Properties predicted by machine learning for possibly hypothetical materials (not simulated directly):

CsYS$_2$ (space group R-3m), at 300 K; ML-r²SCAN+rVV10; lattice thermal conductivity in 100 nm grains: 2.98 W/(m K)
CaTi2O5 (space group P-1), at 300 K; ML-r2SCAN; lattice thermal conductivity in 100 nm grains: 2.91 W/(m K)
YVO$_4$ (space group Cmcm), at 300 K; ML-r2SCAN; lattice thermal conductivity in 100 nm grains: 4.9 W/(m K)
Ba2HoTaO6 (space group I4/m), at 300 K; ML-r2SCAN; lattice thermal conductivity in 100 nm grains: 2.08 W/(m K)
Rb$_3$ZrAuBr$_6$O$_{20}$ (space group Cm), at 300 K; ML-r2SCAN; lattice thermal conductivity in 100 nm grains: 0.64 W/(m K)
GdYV$_2$O$_8$ (space group I-4m2), at 300 K; ML-r2SCAN; lattice thermal conductivity in 100 nm grains: 4.4 W/(m K)
ordered Ba$_{0.75}$Sr$_{0.25}$S (space group Cmmm), at 300 K; ML-r²SCAN+rVV10; lattice thermal conductivity in 100 nm grains: 2.73 W/(m K)
triclinic ScAl3InFeC6O18 (space group P-1), evaluated at temperature T = 300 K; ML-r²SCAN+U; lattice thermal conductivity in 100 nm grains: 4.31 W/(m K)